# Output of a DFT surrogate for materials that may not exist (not calculations)

Compound  Symmetry  System  Functional  Remark  E_vac − E_VBM [eV]
Li1 Mn1 Nb1 O4  Cmcm  (100) surface plane  ML-r2SCAN+U  -  5.60
Ge2 Se1 Te1  P2₁/m  (10-1) surface plane  ML-r2SCAN+rVV10  -  4.58
Ca1 Se4 W1  Pnma  (001) surface plane  ML-r2SCAN+rVV10  -  6.13
Al1 Li7 O10 Ta2  P2/c  (010) surface plane  ML-r²SCAN  -  6.04
Ag2 Se4 Sn1 Ti1  Pmn2₁  (010) surface plane  ML-r²SCAN  -  5.56
NaAg2B2PO7  Cmcm  (010) surface  ML-r²SCAN  -  5.16
Cu2 S4 Si1 Sr1  I222  (010) surface plane  ML-r²SCAN  -  5.29
Cs1 Rb1 Sb1 Tl1  Imm2  (112) surface plane  ML-r2SCAN+rVV10  -  2.52
B4 Be1 S7  C2  (10-1) surface plane  ML-r²SCAN  -  6.14
Ag1 Cs1 La2 S4  Cmcm  (130) surface plane  ML-r2SCAN+rVV10  -  4.51
Ca2SiO3  P212121  (011) surface  ML-r²SCAN  -  3.37
Ba5Ge3O11  P-1  (1-10) surface  ML-r2SCAN+rVV10  -  4.62
Bi1 La1 S6 Sr2  P2₁/c  (11-3) surface plane  ML-r²SCAN  -  5.27
YI2Cl  C2/m  (001) surface  ML-r2SCAN+rVV10  -  7.01
CuScS2  R-3m  (11-29) surface  ML-r2SCAN+rVV10  -  5.51
Bi1 Cl4 Na1  P2₁/c  (012) surface plane  ML-r²SCAN  -  7.57
cubic double perovskite Sr₂ZnWO₆  -  (110) surface plane  ML-r²SCAN  -  6.05
Cl1 S6 Si1 Sm3  P2₁  (011) surface plane  ML-r²SCAN  4f levels left out  6.12
Li2 Se1 Sn1 Te2  Cmc2₁  (100) surface plane  ML-r2SCAN+rVV10  -  5.60
BaSiH4  Pnma  (001) surface  ML-r²SCAN  -  4.68
Ge1 O8 Ti3  Cmmm  (100) surface plane  ML-r²SCAN  -  7.72
HfTi3Pb8O16  P-1  (-111) surface  ML-r2SCAN+rVV10  -  5.22
As2 P1 Te4  P-1  (101) surface plane  ML-r2SCAN+rVV10  -  4.95
Cd2 Mn1 Np1 O6  R-3  (11-20) surface plane  ML-r2SCAN+U  -  5.54